Estimates, from a fitted model

Columns: ML-estimated maximum zone-centre phonon frequency [cm⁻¹]; ML-estimated mean atomic volume [Å³]; ML-estimated Debye temperature [kelvins]; ML-estimated enthalpy of formation from the elements [eV per atom]; ML-estimated temperature of fusion [K]
DySBr (P21/c) = 298, 27.9, 197, -2.28, 1500
Cs2Li0.85Na0.15InF6 = 523, 17.30, 245, -3.03, 1100
H1.99Na0.01O2 = 3026, 8.76, 345, -0.52, 260
BaCaB5H2BrO10 (P1) = 2412, 11.29, 432, -2.60, 1200
NiZr2O2(PO4)2 (P21/c) = 1156, 12.02, 555, -2.92, 1800
CsKMoO4 (cesium potassium molybdenum oxide) = 908, 20.6, 210, -2.24, 1100
EuVS4 = 454, 22.1, 244, -1.37, 1300
Ge0.3EuSi1.7O2N2 = 1084, 13.04, 493, -2.26, 1800